Neither calculated nor measured, every value below is a machine-learned model's estimate of what the named method would find. Some random noise has been added.

Result for the Se3BiV complex in germanium, ML-HSE06 level, total complex binding energy (summed formation energies of the neutral constituents minus that of the neutral cluster): about 8.2 eV.
Within the ML-r2SCAN approximation, the segregation energy (final minus initial energy as the dopant leaves the semiconductor interior for the best interface site) for the Zr interstitial at the plane of contact between Ir2Si and Ge(111) (remark: an idealized interface) takes the value -3.5 eV.
With exchange and correlation described by ML-r2SCAN, the segregation energy per dopant atom for an interface between ZrNi3 and Ge(001) containing the Ta interstitial (remark: an idealized interface) is about -2.2 eV.
For the work of separation for Rh(111) bonded to MnP-type PtSi(011) with 3.2 atoms/nm² of F in between (remark: not checked against measurements), the ML-r2SCAN value is 1.50 J/m².
For substitutional Sn at the buried interface of TaAl3 (relaxed from COD 4312726)-covered Si(001) (remark: an idealized interface), the ML-r2SCAN segregation energy (dopant energy at the best interface site minus that inside the semiconductor) is about 0.2 eV.
For a substitutional Sr atom and one Re atom in place of a host Si atom in adjacent positions in the silicon lattice, we find the ML-HSE06 defect-pair binding energy (all species neutral, positive for attraction) to be about 2.4 eV.
The work of separation for a film of Rh(001) on Ga2O3(100) (β-gallia structure) with 2.8e14 atoms/cm² of Cl at the interface (remark: not checked against measurements), according to ML-r2SCAN, is about 0.1 J/m².
System: one Ge atom in place of a host Hf atom with an extra Al atom between lattice sites as its nearest neighbour in Hf0.5Zr0.5O2 in hafnia's polar orthorhombic form, with Hf and Zr in alternate (001) planes (remark: all defects neutral); functional: ML-HSE06; pairwise binding energy: about 2.3 eV.
Modelling Co(0001) in contact with spinel-type MgGa2O4(001) across an interface containing 1/2 ML of H (remark: this method failed a lab check: a work of adhesion's change between two substrates) with ML-r2SCAN+rVV10, one finds that the relaxed film-substrate work of separation is 0.6 J/m2.
The ML-HSE06 data give the association energy (energy released on pairing, with all species neutral) for an extra vanadium atom between lattice sites immediately neighbouring Pd on the Ge sublattice in SiGe, ordered as zinc blende (the real alloy is random) as about 1.9 eV.
With the ML-HSE06 functional, the neutral-state binding energy for a single Be vacancy immediately neighbouring Ag substituting for Be in wurtzite BeO works out to 2.6 eV.
Based on ML-HSE06, the pair binding energy (energy of the isolated neutral defects minus that of the neutral pair) for an adsorbed F atom and the Fe_W substitutional defect on neighbouring sites in monolayer WSe2 is estimated at 1.40 eV.
This section concerns a substitutional B atom placed at the PdH-on-Ge(110) interface (remark: an idealized interface), whose segregation energy (dopant energy at the best interface site minus that inside the semiconductor) in ML-r2SCAN is about 0.04 eV.
Density functional theory with ML-HSE06 puts the neutral-state binding energy for germanium containing Ca on a host lattice site and a substitutional W atom as nearest neighbours at 1.7 eV.
Result for an interstitial O atom bound to a vacancy decorated with four B on adjacent substitutional sites in Si (Fd-3m), ML-HSE06 level, neutral-interstitial binding energy: about 1.9 eV.
Using ML-r2SCAN, we find that the interfacial work of separation for the Rh(111)/rutile-type IrO2(101) interface with Si at 1/4 monolayer coverage (remark: not checked against measurements) is 1.7 J/m².
